compound, symmetry, functional, estimated band gap [eV]
YLiCl₄, "I4₁/a, #88", ML-hybrid DFT (HSE06), 5.99
Sc₇NbAs₁₆O₅₆, "P1̄, #2", ML-PBE0, 5.11